junction between La0.5Bi0.5Al0.5Sc0.5O3 and PbTiO3 (substrate: PbHf0.75Ti0.25O3(001)) by an ML model of a dielectric-dependent hybrid+SOC (remark: this method failed a lab check) -> VBO (La0.5Bi0.5Al0.5Sc0.5O3 relative to PbTiO3) -0.57 eV
junction between SrSn0.25Ti0.75O3 and LaAl0.5Y0.5O3 (substrate: Ba0.5Sr0.5HfO3(001)) by an ML model of a dielectric-dependent hybrid+SOC (remark: this method failed a lab check) -> VBO (SrSn0.25Ti0.75O3 relative to LaAl0.5Y0.5O3) 0.28 eV
junction between β-Al1.25Ga0.75O3 and β-Al1.5Ga0.5O3 (substrate: β-Ga2O3(001)) by an ML model of a dielectric-dependent hybrid+SOC (remark: this method failed a lab check) -> VBO (β-Al1.25Ga0.75O3 relative to β-Al1.5Ga0.5O3) 0.09 eV
junction between β-In0.25Ga1.75O3 and β-AlGaO3 (substrate: β-Al0.75In0.25GaO3(001)) by an ML model of a dielectric-dependent hybrid+SOC (remark: this method failed a lab check) -> VBO (β-In0.25Ga1.75O3 relative to β-AlGaO3) 0.11 eV
junction between PbGeO3 and BaSnO3 (substrate: Ba0.5Sr0.5Hf0.75Ti0.25O3(001)) by an ML model of a dielectric-dependent hybrid+SOC (remark: this method failed a lab check) -> VBO (PbGeO3 relative to BaSnO3) 1.31 eV
junction between LaLuO3 and Y0.5Bi0.5ScO3 (substrate: SrZrO3(001)) by an ML model of a dielectric-dependent hybrid+SOC (remark: this method failed a lab check) -> VBO (LaLuO3 relative to Y0.5Bi0.5ScO3) -0.39 eV
junction between β-Al1.25Ga0.75O3 and β-Al1.5In0.5O3 (substrate: β-Al0.25In0.25Ga1.5O3(010)) by an ML model of a dielectric-dependent hybrid+SOC (remark: this method failed a lab check) -> VBO (β-Al1.25Ga0.75O3 relative to β-Al1.5In0.5O3) 0.19 eV
junction between KTaO3 and LaAl0.5Sc0.5O3 (substrate: BiLuO3(001)) by an ML model of a dielectric-dependent hybrid+SOC (remark: this method failed a lab check) -> VBO (KTaO3 relative to LaAl0.5Sc0.5O3) 0.14 eV
LaAlO3/KTaO3 on LaAlO3(001) by an ML model of a dielectric-dependent hybrid+SOC (remark: this method failed a lab check) -> VBO (LaAlO3 relative to KTaO3) 0.15 eV
PbZr0.5Hf0.5O3/K0.5Na0.5TaO3 on BaSnO3(001) by an ML model of a dielectric-dependent hybrid+SOC (remark: this method failed a lab check) -> VBO (PbZr0.5Hf0.5O3 relative to K0.5Na0.5TaO3) 0.67 eV
AgTaO3/BiInO3 on PbTiO3(001) by an ML model of a dielectric-dependent hybrid+SOC (remark: this method failed a lab check) -> VBO (AgTaO3 relative to BiInO3) -0.22 eV
β-In0.5Ga1.5O3/β-Al0.5In0.5GaO3 on β-Al0.75Ga1.25O3(001) by an ML model of a dielectric-dependent hybrid+SOC (remark: this method failed a lab check) -> VBO (β-In0.5Ga1.5O3 relative to β-Al0.5In0.5GaO3) -0.10 eV
junction between β-In0.25Ga1.75O3 and β-In0.5Ga1.5O3 (substrate: β-Ga2O3(010)) by an ML model of a dielectric-dependent hybrid+SOC (remark: this method failed a lab check) -> VBO (β-In0.25Ga1.75O3 relative to β-In0.5Ga1.5O3) -0.07 eV
junction between La0.5Bi0.5InO3 and Y0.5Bi0.5Al0.25Lu0.75O3 (substrate: Sr0.5Pb0.5Hf0.25Ti0.75O3(001)) by an ML model of a dielectric-dependent hybrid+SOC (remark: this method failed a lab check) -> VBO (La0.5Bi0.5InO3 relative to Y0.5Bi0.5Al0.25Lu0.75O3) -0.33 eV
Ba0.5Sr0.5HfO3/La0.5Y0.5LuO3 on LaGaO3(001) by an ML model of a dielectric-dependent hybrid+SOC (remark: this method failed a lab check) -> VBO (Ba0.5Sr0.5HfO3 relative to La0.5Y0.5LuO3) -0.98 eV
junction between BiSc0.5In0.5O3 and Sr0.5Pb0.5HfO3 (substrate: KTa0.5Nb0.5O3(001)) by an ML model of a dielectric-dependent hybrid+SOC (remark: this method failed a lab check) -> VBO (BiSc0.5In0.5O3 relative to Sr0.5Pb0.5HfO3) 0.07 eV
β-Al0.75In0.25GaO3/β-AlGaO3 on β-Al1.5Ga0.5O3(−201) by an ML model of a dielectric-dependent hybrid+SOC (remark: this method failed a lab check) -> VBO (β-Al0.75In0.25GaO3 relative to β-AlGaO3) 0.34 eV
junction between LaScO3 and LaAl0.5Sc0.5O3 (substrate: La0.5Y0.5ScO3(001)) by an ML model of a dielectric-dependent hybrid+SOC (remark: this method failed a lab check) -> VBO (LaScO3 relative to LaAl0.5Sc0.5O3) -0.01 eV
junction between β-Al0.5In0.25Ga1.25O3 and β-Al1.5In0.5O3 (substrate: β-Al0.75In0.25GaO3(010)) by an ML model of a dielectric-dependent hybrid+SOC (remark: this method failed a lab check) -> VBO (β-Al0.5In0.25Ga1.25O3 relative to β-Al1.5In0.5O3) 0.35 eV
junction between LaScO3 and La0.5Y0.5ScO3 (substrate: SrHfO3(001)) by an ML model of a dielectric-dependent hybrid+SOC (remark: this method failed a lab check) -> VBO (LaScO3 relative to La0.5Y0.5ScO3) -0.02 eV
junction between CaSn0.25Ti0.75O3 and Sr0.5Pb0.5Hf0.25Ti0.75O3 (substrate: GdScO3(001)) by an ML model of a dielectric-dependent hybrid+SOC (remark: this method failed a lab check) -> VBO (CaSn0.25Ti0.75O3 relative to Sr0.5Pb0.5Hf0.25Ti0.75O3) -1.20 eV
junction between β-Al1.25In0.25Ga0.5O3 and β-Al0.25Ga1.75O3 (substrate: β-Al0.75Ga1.25O3(−201)) by an ML model of a dielectric-dependent hybrid+SOC (remark: this method failed a lab check) -> VBO (β-Al1.25In0.25Ga0.5O3 relative to β-Al0.25Ga1.75O3) -0.04 eV
NaNbO3/SrTiO3 on SrHf0.25Ti0.75O3(001) by an ML model of a dielectric-dependent hybrid+SOC (remark: this method failed a lab check) -> VBO (NaNbO3 relative to SrTiO3) -0.27 eV
β-In0.25Ga1.75O3/β-AlIn0.25Ga0.75O3 on β-Al0.25Ga1.75O3(001) by an ML model of a dielectric-dependent hybrid+SOC (remark: this method failed a lab check) -> VBO (β-In0.25Ga1.75O3 relative to β-AlIn0.25Ga0.75O3) 0.15 eV